* LiHg<sub>2</sub>PS<sub>4</sub> in Pmn2<sub>1</sub>: ML-r²SCAN+rVV10 (remark: without LO-TO splitting) highest Γ-point phonon frequency 553 cm-1
* (01-12)-oriented FeB<sub>3</sub>MoO<sub>9</sub> surface in R32: ML-r²SCAN+U E<sub>surf</sub> 0.53 J/m2
* (001)-oriented BiMoSi surface in Pnma: ML-r²SCAN vacuum work function 4.13 eV
* (11-21)-oriented NaNb<sub>2</sub>CO<sub>2</sub> surface in P6<sub>3</sub>/mmc: ML-r²SCAN E<sub>surf</sub> 1.50 J/m2
* amorphous Nb<sub>0.8</sub>Sc<sub>0.2</sub>O<sub>2.3</sub>/GaAs gate stack: ML-r²SCAN with hybrid band edges (remark: a learned potential made the glass; this method failed a lab check) electron barrier height 0.75 eV
* Mg5SnO4(BO3)2 in P2/m: ML-G0W0 with spin-orbit coupling estimated E<sub>g</sub> 6.53 eV
* Mn<sub>7</sub>As<sub>3</sub> in P6<sub>3</sub>mc, neutral manganese vacancy, Mn-rich limit: ML-r²SCAN E<sub>form</sub> 0.13 eV
* hexagonal YbSi<sub>2</sub> (11-20) grown on hexagonal MoS<sub>2</sub> (0001): ML-r²SCAN+rVV10 (remark: this method failed a lab check) W<sub>sep</sub> 0.53 J/m2
* (11-20)-oriented SrAlSiH surface in P3m1: ML-r²SCAN E<sub>vac</sub> − E<sub>VBM</sub> 4.07 eV
* Zn<sub>2</sub>SiS<sub>4</sub> in I-4, neutral sulfur vacancy, S-rich limit: ML-r²SCAN E<sub>form</sub> 3.13 eV
* InRuF6 in R-3: ML-r²SCAN effective mass of holes 19.1 m0
* Rh (001) on a TiC (110) substrate: ML-r²SCAN+rVV10 (remark: this method failed a lab check) W<sub>sep</sub> 5.43 J/m2
* beta-cobalt metal, Rh as a dilute alloying solute: ML-r²SCAN heat of solution with respect to the pure elemental solute 0.24 eV
* NdMn4BiH3WO14 in P21/c: ML-r²SCAN+U incompressibility 108 GPa
* amorphous Hf<sub>2</sub>Y<sub>2</sub>O<sub>7</sub>/3C-SiC gate stack: ML-r²SCAN with hybrid band edges (remark: a learned potential made the glass; this method failed a lab check) electron barrier height 2.70 eV
* (011)-oriented Zr<sub>3</sub>Ni<sub>10</sub>Sb<sub>3</sub>Pd<sub>5</sub> surface in Pm: an ML model of the study of adsorption in HSE06+D4 (starting from r²SCAN's structures) HSE06+D4 adsorption energy of sulfur -2.60 eV
* Cs<sub>2</sub>PtSe<sub>2</sub> in Immm, T/K = 300: ML-r²SCAN lattice thermal conductivity κ<sub>pure</sub> of isotopically pure material 2.20 W m-1 K-1
* SiO<sub>2</sub> (101) [P4<sub>3</sub>2<sub>1</sub>2] grown on SiO<sub>2</sub> (110) [I-42d]: ML-r²SCAN+rVV10 (remark: this method failed a lab check) W<sub>sep</sub> 3.33 J/m2
* melt-quenched amorphous La<sub>38.4</sub>Sr<sub>2</sub>O<sub>59.6</sub>: ML-HSE06 (remark: a learned potential made the glass) estimated band gap (tail states included) 4.53 eV
* hexagonal AuSn (10-11) on a cubic IrAs<sub>3</sub> (100) substrate: ML-r²SCAN+rVV10 with HSE06 band edges (remark: this method failed a lab check) Schottky barrier Φ<sub>n</sub> 1.04 eV
* BaRa<sub>3</sub>La<sub>8</sub>Nb<sub>4</sub>O<sub>26</sub> in P-1, vacancy-mediated lanthanum self-diffusion, ion charge: 2, path: the easiest: ML-HSE06 on a learned potential's paths diffusion barrier 2.03 eV
* BaNb gate electrode on amorphous HfSiO<sub>4</sub>: ML-r²SCAN (remark: a learned potential made the glass) W<sub>sep</sub> (unrelaxed) 2.30 J/m2
* YNbRh<sub>2</sub>As<sub>2</sub> in P-4m2: ML-r²SCAN estimated E<sub>g</sub> 0.71 eV
* orthorhombic HfSi (110) grown on cubic MgPd (100): ML-r²SCAN+rVV10 (remark: this method failed a lab check) W<sub>sep</sub> 3.42 J/m2
* HfTi<sub>2</sub>Ni<sub>2</sub>As<sub>2</sub>O<sub>13</sub> in P-1: ML-r²SCAN+rVV10 electron effective mass m* 5.1 m0
* TiAl (101) on an InTaO<sub>4</sub> (010) substrate: ML-r²SCAN+rVV10 with HSE06 band edges Schottky barrier Φ<sub>n</sub> 1.09 eV
* PdZn on GaN(000-1): ML-r²SCAN with HSE06 band edges (remark: this method failed a lab check) Schottky barrier Φ<sub>n</sub> 1.93 eV
* TiSi<sub>2</sub> deposited on InGaAs<sub>2</sub> (110): ML-r²SCAN interface energy E<sub>int</sub> 1.14 J/m2
* Ta<sub>2</sub>V<sub>3</sub>Si<sub>3</sub> in Ibam: ML-r²SCAN ħω_p 2.69 eV
* GaAs in F-43m, Ga migration by the vacancy mechanism, charge: 3, path: the easiest: ML-r²SCAN on a learned potential's paths diffusion barrier 1.90 eV
* Be<sub>5</sub>Bi<sub>2</sub>Te<sub>4</sub> in Pnma, interstitial indium: an ML model of the study of a defect (r²SCAN+rVV10, against HSE06's band edges) (remark: further charges may be stable) defect formation energy at mid-gap under the most favorable growth conditions 2.43 eV
* Mg<sub>2</sub>Zr<sub>3</sub>Co<sub>5</sub>B<sub>10</sub>Ru<sub>5</sub> in I-4m2: ML-r²SCAN estimated E<sub>g</sub> 0.00 eV